Estimated by a model fitted to DFT

Within ML-predicted r2SCAN+rVV10, a V₃Sb(111) [Pm3̄n]/Nb₄O₅(201) [P4₂/nmc] stack is found to have a work of separation per unit area of 2.8 J/m^2.
Within ML-predicted r2SCAN+rVV10, I41/amd Mo2N(001) on Pm-3m LaPd3(100) is found to have a work of separation per unit area of 3.5 J/m^2.
a V₂GaC(0001) [P6₃/mmc]/ZrB₁₂(111) [Fm3̄m] stack was studied in ML-predicted r2SCAN+rVV10, where its work of separation per unit area equals 7.7 J/m^2.
Pnma MoGe2(101) on Fm-3m Li3Sb(100) was studied in ML-predicted r2SCAN+rVV10 (remark: this method failed a lab check: work of separation), where its work of separation per unit area equals 1.6 J/m^2.
P42/mnm RuO2(100) on Fm-3m PbTe(100) was studied in ML-predicted r2SCAN+rVV10 (remark: this method failed a lab check: work of separation), where its work of separation per unit area equals 0.7 J/m^2.
a LuPd(110) [Pm3̄m]/Mo₂C(111) [Pbcn] stack was studied in ML-predicted r2SCAN+rVV10, where its work of separation per unit area equals 3.1 J/m^2.
Within ML-predicted r2SCAN+rVV10, an AgScSe₂(0001) [P3̄m1]/ZnO(0001)A [P6₃mc] stack is found to have a work of separation per unit area of 1.3 J/m^2.
Within ML-predicted r2SCAN+rVV10, a Sc₂O₂S(0001) [P6₃/mmc]/HgCdO₂(010) [C2/m] stack is found to have a work of separation per unit area of 0.8 J/m^2.
Within ML-predicted r2SCAN+rVV10, Cmcm HfGe2(021) on Pm-3m TaIr3(110) is found to have a work of separation per unit area of 4.1 J/m^2.
a PrCd(100) [Pm3̄m]/Ni₃P(100) [I4̄] stack was studied in ML-predicted r2SCAN+rVV10, where its work of separation per unit area equals 3.4 J/m^2.
an Ir(100) [Fm3̄m]/AlAs(100) [F4̄3m] stack was studied in ML-predicted r2SCAN+rVV10 (remark: this method failed a lab check: work of separation), where its work of separation per unit area equals 3.8 J/m^2.
Cmc21 Zn2PN3(100) on P-1 HfZrO4(001) [baddeleyite (001)] was studied in ML-predicted r2SCAN+rVV10, where its work of separation per unit area equals 2.1 J/m^2.
Pnma YFeO3(110) on Pnnm RuAs2(010) was studied in ML-predicted r2SCAN+rVV10, where its work of separation per unit area equals 1.3 J/m^2.
BaO(110) with a Pt₃Sn(111) overlayer was studied in ML-predicted r2SCAN+rVV10 (remark: this method failed a lab check: a work of adhesion's change between two substrates), where its interface separation energy equals 1.2 J/m^2.
Within ML-predicted r2SCAN+rVV10, a Rh₂P(110) [Fm3̄m]/Ta₂B(001) [I4/mcm] stack is found to have a work of separation per unit area of 4.5 J/m^2.
I4/mcm AgAuF4(110) on Fd-3m La2Hf2O7(110) was studied in ML-predicted r2SCAN+rVV10, where its work of separation per unit area equals 0.9 J/m^2.